# Estimates from a network trained on simulations for possibly hypothetical materials (not simulated directly)

The (21-30) facet of Hf3Nb2Cu3 in No. 193 was studied in ML-r2SCAN, where its work function equals 3.91 eV.

Cr4Pt4Ga in I4/mmm was studied in ML-r2SCAN, where its formation energy from the elements equals -0.39 eV atom⁻¹.

Within ML-r²SCAN with HSE06 band edges, O incorporated on the N sublattice in magnesium azide in No. 70 (remark: further charges may be stable) is found to have a (0/+1) donor level above the valence band of 1.76 eV.

hexagonal MoTe2 (0001) on an orthorhombic Zn2SnO4 (010) [spinel (110)] substrate was studied in ML-r²SCAN+rVV10 (remark: this method failed a lab check), where its separation work equals 0.57 J m-2.

a film of Cr (110) on NaCl (110) was studied in ML-r²SCAN+rVV10 (remark: this method failed a lab check), where its ideal work of separation (W_sep) equals 0.74 J m-2.

Within ML-r²SCAN with HSE06 band edges, CoSn2 on a GaN (10-10) substrate (remark: this method failed a lab check) is found to have an electron injection barrier of 1.15 eV.

Within ML-r²SCAN+rVV10, Si6Mo3Te2O3 in No. 11 is found to have a formation energy from the elements of -0.92 eV atom⁻¹.

a film of Au (001) on LaAlO3 (11−20) was studied in ML-r²SCAN+rVV10 with HSE06 band edges, where its electron injection barrier equals 2.04 eV.

Within ML-r2SCAN, Ge30Te21Se42S7 glass (remark: a learned potential made the glass) is found to have an ε(0) of 11.4.

ZrC on an O-terminated diamond (001) substrate was studied in ML-r2SCAN, where its γ_int equals -3.48 J m-2.

Within ML-r2SCAN, Ir3AgGe4 in No. 164 is found to have a G of 40.6 GPa.

Ag3SbSe4 in No. 121 was studied in ML-PBEsol+SOC, where its bulk resistivity at room temperature equals 87 μΩ·cm.